Learned estimates of DFT results for real and hypothetical materials (not simulated directly).

compound	space group	theory	result
Y2CrCu6Si3S12	P-1	ML-r2SCAN+rVV10	energy separation to the next conduction band 0.34 eV
PuK4F10	No. 12	ML-r2SCAN+U shifted to the HSE06 gap	direct absorption onset at α = 1 μm⁻¹ 4.04 eV